At the ML-r²SCAN with hybrid band edges level, the interface between a-V0.6Hf0.4O2.3 and 4H-SiC (remark: a learned potential made the glass; this method failed a lab check) shows an electron barrier of -0.1 eV.

At the ML-r²SCAN with hybrid band edges level, the interface between a-Si0.6Al0.4O1.54N0.17 and AlGaAs2 (remark: a learned potential made the glass; this method failed a lab check) shows an electron barrier of 2.3 eV.

At the ML-r²SCAN with hybrid band edges level, the interface between a-Y0.7Zn0.3O1.35 and 4H-SiC (remark: a learned potential made the glass; this method failed a lab check) shows an electron barrier of -0.5 eV.

At the ML-r²SCAN with hybrid band edges level, the interface between a-In0.6Zr0.4O1.24N0.31 and SiGe3 (remark: a learned potential made the glass; this method failed a lab check) shows an electron barrier of -0.1 eV.